Machine-learning estimates, not calculations

Calculations on AuSn4(110) grown on ZrSe2(0001) with surrogate r2SCAN+rVV10 (remark: this method failed a lab check: work of separation) yield a work of interfacial separation of 0.39 J m⁻².
With surrogate r2SCAN+rVV10, we obtain for ThP(100) grown on LaMg3(110) a work of interfacial separation of 1.5 J m⁻².
With surrogate r2SCAN+rVV10, we obtain for Al3Sc(111)/Co-terminated CoSi(111) (FeSi type) (remark: this method has passed no lab check, and failed one on pairs that react) a work of separation (WoS) of 2.99 J m⁻².
Calculations on AlP(111)A grown on BaMg2P2(0001) with surrogate r2SCAN+rVV10 yield a work of interfacial separation of 1.27 J m⁻².
Calculations on InBi(001) grown on Na2HgO2(001) with surrogate r2SCAN+rVV10 (remark: this method failed a lab check: work of separation) yield a work of interfacial separation of 0.33 J m⁻².
With surrogate r2SCAN+rVV10, we obtain for FeP2(010) grown on PbBr2(001) a work of interfacial separation of 0.33 J m⁻².
With surrogate r2SCAN+rVV10, we obtain for Cu(111) grown on ZnV2O6(10-1) (remark: this method failed a lab check: work of separation) a work of interfacial separation of 1.14 J m⁻².
With surrogate r2SCAN+rVV10, we obtain for ZrW2(111) grown on Th3N4(0001) (remark: this method failed a lab check: work of separation) a work of interfacial separation of 2.89 J m⁻².
With surrogate r2SCAN+rVV10, we obtain for NbGa3(001) grown on Cu3TaTe4(100) (remark: this method failed a lab check: work of separation) a work of interfacial separation of 0.95 J m⁻².
Calculations on Rb2TeCl6(110) grown on tetragonal ZrO2(100) with surrogate r2SCAN+rVV10 yield a work of interfacial separation of 0.35 J m⁻².
Calculations on Cr3C(010) grown on Ta2C(10-10) with surrogate r2SCAN+rVV10 yield a work of interfacial separation of 6.83 J m⁻².
Calculations on YIr2(111) grown on Sn(101) with surrogate r2SCAN+rVV10 yield a work of interfacial separation of 3.11 J m⁻².